These calculated values have been blurred a little, so none is exact

| compound | symmetry | system | theory | remark | result |
|---|---|---|---|---|---|
| alpha-GaN | - | B on the Ga sublattice next to one O atom in place of a host N atom | approximate HSE06 | - | neutral-state association energy 0.74 eV |
| zinc-blende SiGe | F-43m | P at a site normally held by Si adjacent to C at a site normally held by Si, an ordered alloy | approximate HSE06 | C_Si–P_Si(+1) can rearrange into a lower defect; C_Si(0) can rearrange into a lower defect; P_Si(+1) can rearrange into a lower defect | binding energy (attraction positive) for C_Si(0) + P_Si(+1) → C_Si–P_Si(+1) -0.03 eV |
| diamond cubic Si | Fd-3m | B_Si-Ga_Si complex | approximate HSE06 | - | binding energy (attraction positive) for B_Si(-1) + Ga_Si(-1) → B_Si–Ga_Si(-2) -0.85 eV |
| β-Ga2O3 | C2/m | complex of substitutional Ca on the Ga sublattice and Sn on the Ga site | approximate HSE06 | - | energy gain upon Ca_Ga(-1) + Sn_Ga(+1) → Ca_Ga–Sn_Ga(0) 0.07 eV |
| m-ZrO2 | - | C_O-H_i complex | approximate HSE06 | - | binding energy (positive if they attract) (C_O(+2) + H_i(+1) → C_O–H_i(+3)) 1.07 eV |
| α-Al2O3 | - | F on O's site next to a vacancy of Al | approximate HSE06 | v_Al can rearrange into a lower defect | association energy for F_O(+1) + v_Al(-2) → F_O–v_Al(-1) 1.61 eV |
| β-Si3N4 | - | H interstitial next to an extra, interstitial H atom | approximate HSE06 | - | E_B (neutral) 4.43 eV |
| α-quartz SiO2 | - | B on Si's site next to N on O's site | approximate HSE06 | B_Si–N_O(+2) has rearranged away from the named sites; the host may rearrange around B_Si–N_O(+2) | defect-pair binding energy for B_Si(+1) + N_O(+1) → B_Si–N_O(+2) 2.6 eV |
| litharge-type SnO | - | Ga on Sn's site next to N on O's site | approximate HSE06 | - | neutral binding energy 0.35 eV |
| zinc-blende InP | - | complex of the Se_P substitutional defect and Mg at a site normally held by In at nearest-neighbour separation | approximate HSE06 | - | binding energy of the complex formed via Mg_In(-1) + Se_P(+1) → Mg_In–Se_P(0) 0.72 eV |
| C | Fd-3m | Be on C's site next to a vacancy of C | approximate HSE06 | - | energy gain upon Be_C(-2) + v_C(0) → Be_C–v_C(-2) 3.76 eV |
| bixbyite In2O3 | Ia-3 | nearest-neighbour pair of one Si atom in place of a host In atom and the Si-on-In substitution | approximate HSE06 | - | binding energy (positive if they attract) (between neutral defects) 0.35 eV |
| rutile GeO2 | P42/mnm | nearest-neighbor pair of a H_i interstitial and a N atom occupying an O site | approximate HSE06 | N_O–H_i(+6) can rearrange into a lower defect; N_O–H_i(+6) may not be converged; the host may rearrange around N_O–H_i(+6); N_O(+5) can rearrange into a lower defect; N_O(+5) may not be converged; the host may rearrange around N_O(+5) | binding energy (positive if they attract) (Fermi level at the valence band's top) -1.27 eV |
| orthorhombic Si2N2O | - | P on the Si sublattice with an interstitial H atom as its nearest neighbour | approximate HSE06 | - | binding energy for all-neutral constituents 3.8 eV |
| hexagonal La2O3 | - | V_La-V_O pair | approximate HSE06 | the host may rearrange around v_La–v_O(+1); the host may rearrange around v_La(-1) | pair binding energy (v_La(-1) + v_O(+2) → v_La–v_O(+1)) 0.64 eV |
| germanium | - | Bi_Ge substitutional defect next to the H_i defect | approximate HSE06 | - | binding energy (positive if they attract) (Fermi level at the conduction band's bottom) 1.11 eV |
| rhombohedral LaAlO3 | R-3c | interstitial H next to an extra H atom between lattice sites | approximate HSE06 | - | charge-conserving binding energy for H_i(+1) + H_i(+1) → H_i–H_i(+2) -0.41 eV |
| monoclinic HfO2 | - | Si substituting for Hf paired with In substituting for Hf at nearest-neighbour distance | approximate HSE06 | the host may rearrange around In_Hf–Si_Hf(+2); the host may rearrange around In_Hf(+1) | binding energy (positive if they attract) (In_Hf(+1) + Si_Hf(+1) → In_Hf–Si_Hf(+2)) -0.12 eV |
| zinc-blende GaP | - | missing Ga atom beside a N_P substitution | approximate HSE06 | N_P–v_Ga can rearrange into a lower defect; v_Ga can rearrange into a lower defect | complex binding energy for total charge -3 0.38 eV |
| bulk hexagonal BN | - | C on B's site next to a vacancy of N | approximate HSE06 | C_B–v_N can rearrange into a lower defect | binding energy (positive if they attract) (C_B(-1) + v_N(-1) → C_B–v_N(-2)) 3.92 eV |
| wurtzite AlN | P63mc | silicon substituting for aluminum beside beryllium at an aluminum site | approximate HSE06 | - | binding energy (positive if they attract) (Fermi level at the valence band's top) -0.11 eV |
| crystalline InGaZnO4, with Ga and Zn ordered in rows | - | complex of Li substituting for Zn and the Zn vacancy | approximate HSE06 | - | fixed-charge binding energy (q = -2) -0.09 eV |
| tetragonal SrTiO3 | - | complex of sodium replacing a strontium atom and sodium substituting for strontium | approximate HSE06 | sensitive to the host's soft mode; the perfect host can distort, which the reference lacks | binding energy (positive if they attract) (Na_Sr(-1) + Na_Sr(-1) → Na_Sr–Na_Sr(-2)) -0.61 eV |
| bulk 2H-MoS2 | - | Cl_S-V_S complex | approximate HSE06 | - | binding energy with the Fermi level at mid-gap 0.84 eV |